Estimates for ideal, clean interfaces

orthorhombic Si₂N₂O(110)/monoclinic HfZrO₄(001) [ferroelectric hafnia (100)] junction / ML-predicted r2SCAN+rVV10 / work of separation W_sep 2.7 J/m²
L12 CuAu₃(110)/rhombohedral CdCl₂(0001) junction / ML-predicted r2SCAN+rVV10 (remark: this method failed a lab check: work of separation) / work of separation W_sep 0.4 J/m²
cubic LiZn(110)/hexagonal SrCuAs(101̄0) junction / ML-predicted r2SCAN+rVV10 (remark: this method failed a lab check: work of separation) / work of separation W_sep 1.1 J/m²
P4/mmm FePt(001) on Fm-3m Ca(110) / ML-predicted r2SCAN+rVV10 / work of separation W_sep 3 J/m²